Surrogate-model predictions for possibly hypothetical materials (not simulated directly)

We ran ML-DFT-r2SCAN on La4CO3 [Cmmm] and found that its cohesive energy (E_coh) is 6.4 eV/atom.

We ran ML-r2SCAN+rVV10 on CsNaTiS3 [C2/c] and found that its cohesive energy (E_coh) is 4.3 eV/atom.

We ran ML-DFT-r2SCAN on Hf6Mg9Al9Rh4 [P-1] and found that its cohesive energy (E_coh) is 4.2 eV/atom.

When tetragonal La-Mg-Ni-Sn compound La2MgNi3Sn4 [P-4m2] is calculated with ML-DFT-r2SCAN, the cohesive energy (E_coh) is 4.2 eV/atom.

When orthorhombic lutetium silver magnesium sulfide (LuAgMg2S4) [Cmmm] is calculated with ML-DFT-r2SCAN, the cohesive energy (E_coh) is 4.3 eV/atom.

When Zr4SnC2Te [P-6m2] is calculated with ML-DFT-r2SCAN, the cohesive energy (E_coh) is 6.4 eV/atom.

We ran ML-DFT-r2SCAN on monoclinic Ti-Ni-Pt compound TiNiPt [P21/m] and found that its cohesive energy (E_coh) is 5.7 eV/atom.

When trigonal tantalum zirconium carbide (TaZr3C2) [P-3m1] is calculated with ML-DFT-r2SCAN, the cohesive energy (E_coh) is 7.3 eV/atom.

We ran ML-r2SCAN+rVV10 on monoclinic SbHgS [C2/m] and found that its cohesive energy (E_coh) is 2.3 eV/atom.

When rhombohedral Na5HCl4 [R-3m] is calculated with ML-DFT-r2SCAN, the cohesive energy (E_coh) is 3.0 eV/atom.

When rhombohedral indium iron cobalt nitride (InFe2CoN4) [R3] is calculated with ML-DFT-r2SCAN, the cohesive energy (E_coh) is 4.4 eV/atom.

When tetragonal V-Cu-Al compound VCuAl4 [P4/mcc] is calculated with ML-DFT-r2SCAN, the cohesive energy (E_coh) is 4.0 eV/atom.

We ran ML-DFT-r2SCAN on YHf3Co8 [R3m] and found that its cohesive energy (E_coh) is 5.3 eV/atom.

When orthorhombic CuV2MgAs4O16 [Cmc21] is calculated with ML-DFT-r2SCAN, the cohesive energy (E_coh) is 4.7 eV/atom.

When triclinic IrHg2Cu2TbSe5 [P-1] is calculated with ML-r2SCAN+rVV10, the cohesive energy (E_coh) is 3.7 eV/atom.

We ran ML-DFT-r2SCAN on orthorhombic Y3GeS [Pnma] and found that its cohesive energy (E_coh) is 5.2 eV/atom.

When tetragonal indium aluminum nitride (InAl2N3) [I-4m2] is calculated with ML-DFT-r2SCAN, the cohesive energy (E_coh) is 5.0 eV/atom.

When rhombohedral Ag3K2Na7As2I6 [R-3m] is calculated with ML-r2SCAN+rVV10, the cohesive energy (E_coh) is 2.7 eV/atom.

When rhombohedral Cr6CN3 [R3] is calculated with ML-DFT-r2SCAN, the cohesive energy (E_coh) is 4.7 eV/atom.

We ran ML-DFT-r2SCAN on orthorhombic Y-Zr-In compound Y2Zr5In [Cmcm] and found that its cohesive energy (E_coh) is 5.0 eV/atom.

We ran ML-DFT-r2SCAN on monoclinic lanthanum tin silicide (La3Sn4Si2) [C2/m] and found that its cohesive energy (E_coh) is 4.4 eV/atom.

We ran ML-r2SCAN+rVV10 on tetragonal aluminum hafnium selenide (AlHf3Se8) [I4/mmm] and found that its cohesive energy (E_coh) is 5.1 eV/atom.

When orthorhombic Rh-Pd-Pt compound Rh6PdPt5 [Immm] is calculated with ML-DFT-r2SCAN, the cohesive energy (E_coh) is 5.4 eV/atom.

When orthorhombic calcium gadolinium yttrium sulfide (Ca5Gd4Y6S20) [Pnma] is calculated with ML-r2SCAN+rVV10, the cohesive energy (E_coh) is 5.7 eV/atom.